Compound & Symmetry & Theory & Predicted band gap [eV] \\
\hline
Mg$_{30}$MnCrO$_{32}$ & P4/mmm & ML-HSE06 & 2.85 \\